Surrogate-model predictions

{"formula": "bulk 2H-MoS2", "case": "one Ta atom in place of a host Mo atom in the first coordination shell of Nb occupying one Mo site", "xc": "ML-predicted HSE06", "binding energy (positive if they attract) (Nb_Mo(-1) + Ta_Mo(-1) → Nb_Mo–Ta_Mo(-2)) [eV]": -0.58}
{"formula": "InGaZnO4", "sg": "P2/m", "case": "complex of substitutional Na on the Zn site and a single Ag atom replacing Zn at nearest-neighbour separation, an ordered alloy", "xc": "surrogate HSE06", "energy lowering upon pairing, Ag_Zn(+1) + Na_Zn(0) → Ag_Zn–Na_Zn(+1) [eV]": 0.27}